ML-r2SCAN meta-GGA predicts that TiCo6Te4 in P-6m2, No. 187 has a free-carrier plasma frequency of 1.7 eV.
ML-r2SCAN meta-GGA predicts that Rb3Cr2SbO6 in P1, No. 1 has a compression modulus of 46 GPa.
ML-r2SCAN meta-GGA predicts that Cs3Ba2B7F28 in Pnma, No. 62 (remark: without LO-TO splitting) has a highest Γ-point phonon frequency of 1173 1/cm.
ML-r2SCAN+rVV10 with HSE06 band edges gives bcc lithium(110)/scheelite calcium tungstate (101) (remark: this method failed a lab check) a barrier height Φ_Bn of 0.5 eV.
ML-r2SCAN+rVV10 gives melt-quenched amorphous K2O–Ga2O3–ZrO2 (29.9 mol% K2O, 27.6 mol% Ga2O3, 42.5 mol% ZrO2) (remark: a learned potential made the glass) an elastic modulus of 58 GPa.
ML-HSE06 on a learned potential's paths gives interstitial Ag (Ag_i) diffusion in AgMgGaTe3 in Cm, No. 8 (ion charge: 1, path: the easiest) a migration energy barrier of 0.2 eV.
ML-r2SCAN+rVV10 gives ClF7 in Aea2, No. 41 a ΔE_f of -0.6 eV atom⁻¹.
ML-HSE06 hybrid DFT predicts that C22H20N2O3 in P1, No. 1 has an optical dielectric constant of 2.9.